A fitted model's guesses for real and hypothetical materials (not first-principles results)

## BSO4F (space group P42/nmc), (103) surface plane
ML-r²SCAN results
surface energy γ: 0.24 J/m^2

## amorphous As24Ga10Ge7Se59
ML-HSE06 results
remark: a learned potential made the glass
predicted band gap E_g excluding band-tail states: 2.17 eV